Machine-learning estimates, not calculations

| Compound | Method | Remark | Work of separation [J/m²] |
|---|---|---|---|
| ThN (100)/ThNi2 (10-11) interface | surrogate r2SCAN+rVV10 | - | 2.3 |
| Co2FeGa (111)/YGe (001) interface | surrogate r2SCAN+rVV10 | - | 3.1 |
| V3S (110)/Cr3Si (100) interface | surrogate r2SCAN+rVV10 | - | 4.1 |
| Pd7Se4 (110)/CrB (111) interface | surrogate r2SCAN+rVV10 | - | 2.5 |
| hexagonal NbN (10-12)/TiN (100) interface | surrogate r2SCAN+rVV10 | - | 3.3 |
| Pm-3n V3Sb(111) on Fm-3m Ir2P(111) | surrogate r2SCAN+rVV10 | - | 4.8 |
| Ir (111) deposited on NbSi2 (0001) | surrogate r2SCAN+rVV10 | this method has passed no lab check, and failed one on pairs that react | 4.8 |
| Im-3m Fe(110) on Pm-3m HoMg(100) | surrogate r2SCAN+rVV10 | - | 2.9 |